Neural-network predictions for possibly hypothetical materials (not first-principles results):

glassy 78.8TiO2-15.8In2O3-5.5B2O3 (mol%) by ML-r²SCAN+rVV10 (remark: a learned potential made the glass) → per-atom formation energy -2.92 eV/atom
glassy 84ZrO2-16CaO (mol%) by ML-r²SCAN+rVV10 (remark: a learned potential made the glass) → per-atom formation energy -3.63 eV/atom
amorphous Fe40C25Se25N10 at 2.350 g/cm³ by ML-r²SCAN+rVV10 (remark: a learned potential made the glass) → per-atom formation energy 0.07 eV/atom
amorphous Y57Si18Ba12Hf13 oxide by ML-r²SCAN+rVV10 (remark: a learned potential made the glass) → per-atom formation energy -3.64 eV/atom
amorphous In64Zn21W15 oxide by ML-r²SCAN+rVV10 (remark: a learned potential made the glass) → per-atom formation energy -1.85 eV/atom
glassy C87H13 (ρ = 3.217 g/cm³) by ML-r²SCAN+rVV10 (remark: a learned potential made the glass) → per-atom formation energy 0.53 eV/atom
glassy 38.7B2O3-30.6Al2O3-10.8P2O5-19.8SiO2 (mol%) by ML-r²SCAN+rVV10 (remark: a learned potential made the glass) → per-atom formation energy -2.77 eV/atom
glassy Sb49P15Te36 by ML-r²SCAN+rVV10 (remark: a learned potential made the glass) → per-atom formation energy 0.08 eV/atom